# Machine-learning estimates

1. ScHTe [P-6m2]: ML-r²SCAN r2SCAN gap without SOC 0.84 eV
2. Fe3Cu2P6Pb6S25 [Pmn21]: ML-r²SCAN r2SCAN gap without SOC 1.07 eV
3. Bi6RhCl11 [C2/m]: ML-r²SCAN r2SCAN gap without SOC 1.35 eV
4. Fr2Tl4H6PbO8 [R-3]: ML-r²SCAN r2SCAN gap without SOC 2.31 eV
5. ordered Fr2Cs0.5K0.5NbTe4 [C2/c]: ML-r²SCAN r2SCAN gap without SOC 1.39 eV
6. Sr2CaMgAl2F14 [C2/c]: ML-r²SCAN r2SCAN gap without SOC 8.12 eV
7. Ba7PbO8 [R3m]: ML-r²SCAN r2SCAN gap without SOC 2.68 eV
8. Sr3Al2As4 [C2/c]: ML-r²SCAN r2SCAN gap without SOC 1.50 eV